Surrogate-model predictions

ferroelectric orthorhombic HfO2, O interstitial adjacent to one As atom in place of a host O atom
functional: surrogate HSE06
binding energy evaluated at the conduction band's bottom: 0.25 eV

SiC [P63mc], Bi_C bound to a nearest-neighbour C vacancy, q = +2, 4H
functional: estimated r2SCAN
rate-limiting migration barrier: 6.61 eV

monoclinic ZrO2, complex of the Ag_Zr substitutional defect and a single Ca atom replacing Zr at nearest-neighbour separation
functional: ML-predicted HSE06
remark: shallow levels aren't counted
location of ε(0/-1) above the valence band edge: 0.86 eV

θ-Al2O3 [C2/m], complex of one N atom in place of a host O atom and the S_O substitutional defect at nearest-neighbour separation
functional: surrogate HSE06
binding energy at E_F = the conduction band's bottom: 0.05 eV

wurtzite GaN, complex of Li in place of one Ga atom and P at a Ga site
functional: ML-predicted HSE06
energy released by the reaction Li_Ga(-2) + P_Ga(+2) → Li_Ga–P_Ga(0): 2.12 eV